Machine-learning estimates, not calculations

crystal  theory  remark  result
film of NiAl(110) on TaN-terminated TaN(10−11) (tungsten carbide structure)  ML-predicted r2SCAN+rVV10  this method has passed no lab check, and failed one on pairs that react  interfacial cleavage energy 2.89 J/m²
Mg(0001) [P63/mmc] deposited on Ti2C(111) [Fd-3m]  ML-predicted r2SCAN+rVV10  -  work of separation (WoS) 2.98 J/m²
P-62m TaN(10-10) on P-3m1 NiTe2(0001)  ML-predicted r2SCAN+rVV10  -  work of separation (WoS) 1.9 J/m²
FePt(100) [P4/mmm] deposited on Ru5Si3(110) [Pbam]  ML-predicted r2SCAN+rVV10  -  work of separation (WoS) 4.32 J/m²
WSi2(001) [I4/mmm] deposited on HoMg(100) [Pm-3m]  ML-predicted r2SCAN+rVV10  -  work of separation (WoS) 3.54 J/m²
IrO2(100) [P42/mnm] deposited on YSe(100) [Fm-3m]  ML-predicted r2SCAN+rVV10  -  work of separation (WoS) 3.55 J/m²
NiAs(10-11) [P63/mmc] deposited on Zr5Te6(10-11) [P-3m1]  ML-predicted r2SCAN+rVV10  -  work of separation (WoS) 1.32 J/m²
film of Mo(110) on Si-terminated Mo5Si3(110) (W5Si3 structure)  ML-predicted r2SCAN+rVV10  this method has passed no lab check, and failed one on pairs that react  interfacial cleavage energy 4.17 J/m²
Fm-3m Co2MnGe(100) on Fm-3m Ni(111)  ML-predicted r2SCAN+rVV10  -  work of separation (WoS) 4.45 J/m²
P21/c MoO2(010) on Pnma SrCaGe(001)  ML-predicted r2SCAN+rVV10  this method failed a lab check: work of separation  work of separation (WoS) 1.52 J/m²
Fm-3m Co(111) on P-3m1 Sb2Te(0001)  ML-predicted r2SCAN+rVV10  -  work of separation (WoS) 1.68 J/m²
NaHoS2(10-11) [R-3m] deposited on GeTe(11-20) [R3m]  ML-predicted r2SCAN+rVV10  -  work of separation (WoS) 0.53 J/m²
TaSb2(10-1) [C2/m] deposited on CdAs2(110) [I4122]  ML-predicted r2SCAN+rVV10  this method failed a lab check: work of separation  work of separation (WoS) 0.89 J/m²
Nd2O2Se(01-11) [P-3m1] deposited on Ba3Nb2O8(01-12) [R-3m]  ML-predicted r2SCAN+rVV10  -  work of separation (WoS) 0.95 J/m²
film of Mg(0001) on MoSi-terminated Mo3Si(001) (A15 structure)  ML-predicted r2SCAN+rVV10  this method has passed no lab check, and failed one on pairs that react  interfacial cleavage energy 2.2 J/m²
HfRu(110) [Pm-3m] deposited on Ag2GeS3(110) [Cmc21]  ML-predicted r2SCAN+rVV10  this method failed a lab check: work of separation  work of separation (WoS) 2.78 J/m²
SmSI(0001) [R-3m] deposited on KMgH3(110) [Pm-3m]  ML-predicted r2SCAN+rVV10  -  work of separation (WoS) 0.22 J/m²
LaS(100) [Fm-3m] deposited on Ti2GaN(0001) [P63/mmc]  ML-predicted r2SCAN+rVV10  -  work of separation (WoS) 2.07 J/m²
Bi(01-12) [R-3m] deposited on MgWO4(010) [P2/c]  ML-predicted r2SCAN+rVV10  this method failed a lab check: work of separation  work of separation (WoS) 0.29 J/m²
Ho(0001) [P63/mmc] deposited on HfMo2(111) [Fd-3m]  ML-predicted r2SCAN+rVV10  -  work of separation (WoS) 3.81 J/m²
Co(100) [Fm-3m] deposited on PtGe(001) [Pnma]  ML-predicted r2SCAN+rVV10  -  work of separation (WoS) 2.97 J/m²
TiSi(210) [Pnma] deposited on CuAl2(101) [I4/mcm]  ML-predicted r2SCAN+rVV10  -  work of separation (WoS) 2.49 J/m²
Fm-3m LaTe(100) on F-43m BP(110)  ML-predicted r2SCAN+rVV10  this method failed a lab check: work of separation  work of separation (WoS) 1.42 J/m²
CaCd2Sb2(01-11) [P-3m1] deposited on MgH2(110) [P42/mnm]  ML-predicted r2SCAN+rVV10  -  work of separation (WoS) 0.36 J/m²
CaAgP(10-10) [P-62m] deposited on ZrO2(111) [Fm-3m]  ML-predicted r2SCAN+rVV10  -  work of separation (WoS) 1.07 J/m²
Ru(10-10) [P63/mmc] deposited on HfZrO4(001) [P-1] [baddeleyite (001)]  ML-predicted r2SCAN+rVV10  this method failed a lab check: work of separation  work of separation (WoS) 1.88 J/m²
Ar(110) [Fm-3m] deposited on TlI(001) [Cmcm]  ML-predicted r2SCAN+rVV10  -  work of separation (WoS) 0.12 J/m²
film of CuAu(101) on Mo2N(100) (anti-anatase structure)  ML-predicted r2SCAN+rVV10  this method has passed no lab check, and failed one on pairs that react  interfacial cleavage energy 2.73 J/m²
AuZn(100) [Pm-3m] deposited on HgIn(10-14) [R-3m]  ML-predicted r2SCAN+rVV10  -  work of separation (WoS) 1.69 J/m²
SrMg2N2(0001) [P-3m1] deposited on MgCl2(0001) [P-3m1]  ML-predicted r2SCAN+rVV10  -  work of separation (WoS) 0.35 J/m²
ScSi(001) [Cmcm] deposited on NiAl(110) [Pm-3m]  ML-predicted r2SCAN+rVV10  -  work of separation (WoS) 2.52 J/m²
film of Ni(001) on BN(110) (zinc blende structure)  ML-predicted r2SCAN+rVV10  this method failed its lab check  interfacial cleavage energy 2.33 J/m²